Surrogate-model predictions

Crystal	Functional	W_sep [J/m^2]
LaRu₂(111) grown on HoS(100)	ML-predicted r2SCAN+rVV10	1.7
YSi(010) grown on Y₅Ge₃(0001)	ML-predicted r2SCAN+rVV10	1.9